Estimated by a model fitted to DFT

Formula	Space group	Case	Theory	Remark	Result
monoclinic ZrO2	P21/c	S_O-Si_Zr complex	ML-estimated HSE06	-	binding energy of the pair in charge state +2 1.89 eV
diamond	-	platinum at a carbon site beside beryllium replacing a carbon atom	ML-predicted HSE06	-	binding energy of the complex formed via Be_C(-2) + Pt_C(0) → Be_C–Pt_C(-2) 1.46 eV
α-Al2O3	-	Re_Al–V_Al complex [-4]	estimated r2SCAN	-	migration enthalpy 2.7 eV
WSe2	-	interstitial Ga atom carrying total charge 0, bulk 2H	estimated HSE06	-	energy barrier for diffusion (excluding formation) 1.39 eV
HfZrO4	Pc	single P atom replacing Zr and the H interstitial on neighbouring sites, an ordered alloy	ML-estimated HSE06	-	binding energy (positive if they attract) (Fermi level at mid-gap) 0.58 eV
monoclinic HfO2	-	interstitial Mn directly beside substitutional Ti on the Hf site	surrogate HSE06	shallow levels aren't counted	E(-2/-3) − E_VBM 5.53 eV
zinc-blende GaP	-	complex of lithium in place of one gallium atom and nitrogen replacing a phosphorus atom	ML-predicted HSE06	-	equilibrium binding energy at the valence band's top 0.68 eV
wurtzite AlN	P63mc	Zn_Al substitutional defect and the Zn_Al substitutional defect side by side	ML-HSE06	-	binding energy (positive if they attract) (Zn_Al(-1) + Zn_Al(-1) → Zn_Al–Zn_Al(-2)) -0.6 eV
zincite (ZnO)	-	nearest-neighbor pair of an extra, interstitial zinc atom and a lithium interstitial	ML-estimated HSE06	-	binding energy (positive if they attract) (Li_i(+1) + Zn_i(+2) → Li_i–Zn_i(+3)) -0.82 eV
BN	F-43m	Ag on B's site next to Ga on B's site	ML-HSE06	-	binding energy when E_F lies at the conduction band's bottom -0.24 eV
rock-salt MgO	-	Fe_i defect directly beside Y at a site normally held by Mg	ML-HSE06	-	binding energy at E_F = mid-gap -0.42 eV
α-quartz SiO2	-	nearest-neighbor pair of a potassium interstitial and arsenic in place of one silicon atom	ML-estimated HSE06	-	binding energy (positive if they attract) (As_Si(-1) + K_i(-1) → As_Si–K_i(-2)) 0.68 eV
4H-SiC	-	Cl on C's site next to Sc on Si's site	estimated HSE06	-	binding energy evaluated at mid-gap 2.28 eV
NiSi	Pnma	Ru_Si–V_Si pair, orthorhombic	ML-predicted r2SCAN	-	hopping barrier for long-range diffusion 1.85 eV
zinc-blende GaSb	-	F interstitial in the -1 charge state	ML-HSE06	-	migration energy 0.85 eV
HfSiO4	I41/amd	N_i defect and S occupying one O site on neighbouring sites	ML-HSE06	-	binding energy (attraction positive) for S_O(+2) + N_i(+2) → S_O–N_i(+4) 0.06 eV